Estimates, from a fitted model

Meanwhile, the ML-estimated highest phonon frequency ω_max of F6MnNa2 is 20.6 THz.

Meanwhile, the ML-estimated band gap of P3La(PbO4)3 is 4.63 eV.

Meanwhile, the ML-estimated room-temperature thermal conductivity of AsMgPSn is 6.4 W/(m K).

Meanwhile, the ML-estimated band gap of Ag3As6GaIn4 is 0.33 eV.

Meanwhile, the ML-estimated room-temperature thermal conductivity of ZnSnP1.46As0.54 is 0.42 W/(m K).

Meanwhile, the ML-estimated highest phonon frequency ω_max of Ba2NiO6S is 32.4 THz.

Meanwhile, the ML-estimated band gap of AgAuCl3 is 1.35 eV.

Meanwhile, the ML-estimated bulk modulus of C4HgO4Rb2 is 13.1 gigapascals.

Meanwhile, the ML-estimated band gap of Ge3Ir2Se3 is 0.62 eV.

Meanwhile, the ML-estimated band gap of Co3Cu2O5S2Sc2 is 1.31 eV.

Meanwhile, the ML-estimated bulk modulus of TiMo2S2O14 is 32.8 gigapascals.

Meanwhile, the ML-estimated band gap of BaMgS4Ge [Ama2] is 4.17 eV.

Meanwhile, the ML-estimated band gap of Sr5B3O9I is 4.69 eV.

Meanwhile, the ML-estimated bulk modulus of CaN7ScSn4 is 146 gigapascals.

Meanwhile, the ML-estimated band gap of CrSnSbO4 is 2.24 eV.

Meanwhile, the ML-estimated Young modulus of Ti0.405Sc0.135Ta0.38V0.08C is 525 GPa.